Machine-learning estimates for known or invented materials (not calculations):

Q: What does ML-r²SCAN give for the (112) surface of CuRhP2 (P4/nmm)?
A: The surface energy γ is 0.71 J m-2.

Task: estimate the ML-r²SCAN result for the (010) surface of MgSc7As7O32S (I222).
Answer: surface energy γ 0.75 J m-2